Re(0001) coating on calcite-type MgCO₃(101̄4) | ML-r²SCAN+rVV10 (remark: this method failed a lab check) | work of separation 0.6 J/m²
Co(0001) coating on scheelite-type SrMoO₄(001) | ML-r²SCAN+rVV10 (remark: this method failed a lab check) | work of separation 0.8 J/m²
Sn(100) coating on Sr-terminated orthorhombic perovskite-type SrHfO₃(010) | ML-r²SCAN+rVV10 (remark: this method failed a lab check) | work of separation 0.7 J/m²
Na(110) on CaTiO3(001) (orthorhombic perovskite structure) | ML-r²SCAN+rVV10 (remark: this method failed a lab check) | work of separation 0.8 J/m²